A fitted model's guesses for materials that may not exist

ML-DFT (r2SCAN) predicts that amorphous SiO2/HfO2 with an oxide layer of Ag, at 10.9×10¹⁴ cations/cm² (remark: a learned potential made the glass; this method failed a lab check; the HfO2 is largely crystalline) has a ΔV_th of -0.945 V. ML-DFT (r2SCAN) gives Zn3Si glass (remark: a learned potential made the glass) a density (d) of 5.77 g/cc. ML-DFT (r2SCAN) gives Sc(SH)2Br (P21/m, monoclinic) an estimated bandgap of 2.10 eV. ML-r²SCAN with hybrid band edges gives the Y0.7Hf0.3O1.2N0.3/Si interface (remark: a learned potential made the glass; this method failed a lab check) a CBO (Y0.7Hf0.3O1.2N0.3 relative to Si) of 1.37 eV. ML-DFT (r2SCAN) gives VO(SbO4) (C2, monoclinic) a heat of formation of -1.91 eV atom⁻¹. ML-hybrid DFT (HSE06) predicts that PaCrMoO7 (P213, cubic) has an estimated bandgap of 4.05 eV. an ML model of a dielectric-dependent hybrid+SOC gives YScO3/LaSc0.5In0.5O3 on AgNbO3(001) (remark: this method failed a lab check) a VBO (YScO3 relative to LaSc0.5In0.5O3) of -0.02 eV. ML-r²SCAN+rVV10 gives W2C(010)/Ba2NF(0001) (remark: this method failed a lab check) a work of interfacial separation of 1.42 J/m2. ML-r²SCAN+rVV10 with HSE06 band edges predicts that S on As's site in SiAs2 (Pbam) (in the growth that favours it most) (remark: further charges may be stable) has a defect formation energy at mid-gap of 1.03 eV. ML-DD-RSH-CAM gives a P-on-Cd antisite defect (PCd) in Cu2CdP8 (P-1, triclinic) (remark: further charges may be stable) a (-1/0) thermodynamic transition level above the valence band edge of 0.83 eV. ML-r²SCAN and r²SCAN+rVV10 predicts that LiBe4P3 (Cmcm, orthorhombic) has a static k value of 15.3. ML-DFT (r2SCAN) predicts that Cs3BaCu6Au3Se3S6 (C2/m, monoclinic) has a r2SCAN-calculated ε_inf of 6.11. ML-r²SCAN+rVV10 predicts that amorphous La14.8In12.5Si10.6O62.1 (remark: a learned potential made the glass) has an energy of formation from the elements of -2.95 eV atom⁻¹. ML-r²SCAN+rVV10, quasi-harmonic to first order predicts that RaThInP3 (Cmce, orthorhombic) has a r²SCAN orientation-averaged coefficient of linear thermal expansion at 300 K of 10.4 ×10⁻⁶ K⁻¹. ML-DFT (r2SCAN) gives Sc3W2O8 (P-1, triclinic) an incompressibility of 188 GPa. ML-DFT (r2SCAN) gives a (010)-oriented surface of PdBe (Pnma, orthorhombic) a γ_surf of 1.70 J/m2.